Surrogate-model predictions

With ML-r²SCAN+rVV10, we obtain for Au(111) [Fm-3m] on a Pt(110) [Fm-3m] substrate a work of separation of 2.94 J/m².

Calculations on SrIn2O4(100) [Pnma] on a ScCl3(0001) [R-3] substrate with ML-r²SCAN+rVV10 yield a work of separation of 0.32 J/m².